These calculated values have been blurred a little, so none is exact

## rutile GeO2, interstitial Pd atom in the 0 charge state
approximate HSE06 results
long-range migration barrier (along [0 0 1]): 0.07 eV

## orthorhombic Si2N2O, +2 state of the Mo interstitial, unpaired electrons: 4
approximate HSE06 results
energy barrier for diffusion (excluding formation) (along [0 0 1]): 0.88 eV

## ZnSe, S(Se) diffusing via V(Se) with charge 0, zinc-blende
approximate r2SCAN results
migration barrier (in all three dimensions): 2.71 eV

## fcc Pt, Ge_Pt–V_Pt pair
approximate r2SCAN results
hopping barrier for long-range diffusion (in all three dimensions): 0.74 eV